## Cu(001) on ScPO4(100) (zircon structure)
ML-r2SCAN+rVV10 results
remark: this method failed a lab check
interfacial cleavage energy: 0.7 J m⁻²

## AmHfN₂ (P4/mmm)
ML-r²SCAN results
bulk resistivity at room temperature: 27 micro-ohm cm

## amorphous SiO2/HfO2 with an oxide layer of 50% C and 50% Y
ML-r²SCAN results
remark: a learned potential made the glass; this method failed a lab check; the HfO2 is largely crystalline
threshold voltage shift: -0.42 V

## MnNi₂H₃F₃ (P1̄)
ML-r2SCAN+U results
effective mass of electrons: 4 m0

## Nb₂SiBAs₂(112) slab (P4̄m2)
ML-r²SCAN results
vacuum work function: 4.5 eV

## NaMnFeO₄ (P4₃22)
ML-HSE06, on the structure from r2SCAN results
high-frequency dielectric constant: 4.6

## AgZnAlTe₃ (I4cm)
ML-r²SCAN results
static εr: 10

## Y₆In₃SiSn₂O₂₁(010) slab (Pm)
ML-r²SCAN results
E_vac − E_VBM: 6.2 eV

## YZr3Fe2Cu12Si12 (Cmm2), (111) surface
ML-RPBE results
RPBE-calculated adsorption energy E_ads for CO: -1.1 eV

## Ca₄InNi₂Sn (R3)
ML-r²SCAN results
estimated band gap: 0.0 eV

## Ge₁₅S₂₈F₉(110) slab (C2), from the bulk band edges
ML-HSE results
E_vac − E_VBM: 7.1 eV

## Ac₂SnTe (P4/mmm)
ML-rev-vdW-DF2 results
estimated band gap: 0.0 eV